Surrogate-model predictions

{"formula": "La (001) on top of NiGe (111)", "xc": "surrogate r²SCAN+rVV10", "remark": "this method has passed no lab check, and failed one on pairs that react", "work of separation [J/m²]": 2.73}
{"formula": "TmMg (110) [Pm-3m]/ZnTe (110) [F-43m] interface", "xc": "surrogate r²SCAN+rVV10", "remark": "this method failed a lab check: work of separation", "work of separation [J/m²]": 1.64}